Estimates, from a fitted model

For each compound: ML-estimated volume per atom V₀ [Å³]; ML-estimated highest phonon frequency [cm⁻¹]; ML-estimated ΔH_f [eV/at.]
ZrBa2F8, 15.1, 559, -4.17
Pt2SP12, 17.7, 530, -0.39
BaCr2C2O6F6 (C2/c), 12.7, 1528, -2.42
Tb21Fe8Sb7C12, 19.7, 566, -0.67
GaGe2N2Cl (R-3m, no. 166), 17.9, 770, -0.45
Bi9Ba4Ca9, 39, 176, -1.06
CrTe2O5 (Pnma, no. 62), 14.8, 808, -1.49
Ba0.98Sr0.02FI, 29, 253, -3.21
CoKC3N3, 16.4, 2073, -0.08
VRb2F6, 16.7, 643, -3.14
LiSb5H18N2O19, 10.3, 2881, -1.14
Mn0.75Zn0.25SiO3, 11.6, 1082, -2.74
AlIn3TeH6C2, 16.8, 2478, -0.06
Na2O3, 12.9, 905, -1.07
Na3Sb3PbSe7, 27, 204, -0.62
CuAlAgSi2O9, 13.6, 1086, -2.13
GaCa2HN2, 14.5, 1643, -0.88
Te2H2O3Cl4, 19.2, 1754, -0.85
Ti8NaO12, 10.9, 707, -3.08
Ag2Cs2GeS4, 28, 398, -0.83
Rh3YB2, 13.0, 588, -0.73
SiTe4Cu, 29, 369, -0.15
PdBa2 (R-3m, no. 166), 42, 116, -0.44
BaH2SO4, 13.0, 2335, -1.91
CsGa0.2Tb0.8ZnSe3 (Cmcm, no. 63), 30, 249, -1.50
HgCa4Sb8H16N2O14, 13.8, 2176, -1.16
IrGaSr2O6, 12.2, 730, -2.22
C3H15Mo3N3O4, 9.3, 2834, -0.51
KAl0.97Ga0.03H6O2F6, 10.1, 2605, -2.22
CrTeO6, 13.9, 1008, -1.27
GeAl2Te7Cd3Mg3, 31, 365, -0.64
WAg4V4O15, 13.2, 973, -1.81